LaNi2Al5 [Immm]
functional: ML-r2SCAN
estimated band-gap energy: 0.0 eV

CaSeO₃ [Pnma, orthorhombic], Se vacancy (VSe)
functional: ML-r²SCAN with HSE06 band edges
remark: further charges may be stable
charge-state transition level (0/-1) referenced to the VBM: 2.7 eV

Ba₃CaAu₂N [Cmmm, orthorhombic], (010)-oriented surface
functional: an ML model of the study of adsorption in HSE06+D4 (starting from r²SCAN's structures)
HSE06-D4 E_ad of H: -0.7 eV

MgTi₂VO₆ [R3, rhombohedral]
functional: ML-HSE06
estimated band-gap energy: 1.7 eV